Calculated results with some random noise added

| compound | space group | system | functional | migration energy (E$_{m}$) for three-dimensional transport [eV] |
|---|---|---|---|---|
| TiN | Fm-3m | vanadium migration by the vacancy mechanism, rock-salt, on Ti's site, paired with a vacancy of Ti | approximate r²SCAN | 3.75 |